# Properties predicted by machine learning for known or invented materials

We ran ML-DFT-r2SCAN on GaGePo (space group R-3m) and found that its single-crystal elastic constant C13 is 11 GPa.
We ran ML-r²SCAN+U on ordered ScMg<sub>0.5</sub>Zn<sub>0.5</sub>O<sub>3</sub> (space group R-3) (300 K) and found that its phonon frequency below which 50% of the heat is carried is 76.6 cm^-1.
We ran ML-DFT-r2SCAN on Sr4ZrAl4Ga7W4 (space group P3121) and found that its N(E<sub>F</sub>) is 0.431 per eV per atom.
We ran ML-DFT-r2SCAN on a (11-2)-oriented surface of CaGeTa<sub>2</sub>O<sub>8</sub> (space group C2/m) and found that its direction-averaged surface stress (tensile positive) is 1.45 N/m.
We ran ML-r²SCAN+rVV10 on Hg<sub>3</sub>Sn<sub>7</sub>Sc<sub>14</sub>Se<sub>42</sub> (space group P-3m1) and found that its L* (CIELAB colour) is 61.4.
We ran ML-DFT-r2SCAN on In<sub>3</sub>CuPt<sub>4</sub>Y<sub>2</sub> (space group P-4m2) and found that its single-crystal elastic constant C66 is 43.5 GPa.
When MgIr2In (space group P4/mmm) is calculated with ML-DFT-r2SCAN, the E<sub>coh</sub> (SOC) is 4.46 eV/atom.
When the RbAu (110) [Pm-3m]/HfSiO<sub>4</sub> (110) [I4<sub>1</sub>/amd] interface is calculated with ML-r²SCAN+rVV10 with HSE06 band edges, the conduction band step from HfSiO<sub>4</sub> to RbAu is -2.52 eV.
We ran ML-r²SCAN+rVV10 shifted to the HSE06 gap on ordered Cs<sub>0.5</sub>K<sub>0.5</sub>CuH<sub>2</sub> (space group I222) and found that its estimated absorption threshold measured from the band-gap energy is 0.188 eV.
When S<sub>2</sub>Fe<sub>12</sub>P<sub>7</sub> (space group Pm) is calculated with ML-DFT-r2SCAN, the spin polarization at E<sub>F</sub> is -5 %.
We ran ML-r²SCAN+rVV10 on Sc<sub>3</sub>LaAs<sub>4</sub> (space group Cmmm) (remark: probably metallic, and in good metals electrons carry most of the heat) and found that its minimum lattice thermal conductivity is 0.822 W/mK.
We ran ML-r²SCAN+rVV10 on TiOTe (space group P4/nmm) and found that its Young's modulus is 65 GPa.
We ran ML-r²SCAN+rVV10 on GeTeS (space group P-3m1) and found that its R at λ = 650 nm is 39.3 %.
We ran ML-r²SCAN+rVV10 on V<sub>6</sub>SbSe<sub>3</sub>S<sub>2</sub> (space group C2/m) and found that its energy of the lowest plasmon mode is 20.3 eV.
We ran ML-DFT-r2SCAN on CuZn<sub>2</sub>MgO<sub>4</sub> (space group C2/c) and found that its single-crystal elastic constant C33 is 230 GPa.
We ran ML-DFT-r2SCAN on Pd<sub>3</sub>Ag<sub>5</sub> (space group C2/m) and found that its Young's modulus is 108 GPa.